ML-r2SCAN predicts that La2Pb6Pd (space group Fm-3m, no. 225) has a bulk modulus of 55 GPa.

ML-r2SCAN+rVV10 predicts that amorphous Sn55Zr23Hf16Ta6 oxide (remark: a learned potential made the glass) has a density of 6.87 g/cm³.

ML-r2SCAN+rVV10 predicts that a MoTe2(001) [P21/m]/NdGa2(10-11) [P6/mmm] junction, fit 2 (remark: this method failed a lab check) has a work of separation of 0.84 J/m².

ML-r2SCAN predicts that K2O6Sn2Sr (space group I4/mmm, no. 139) has a shear modulus of 50 GPa.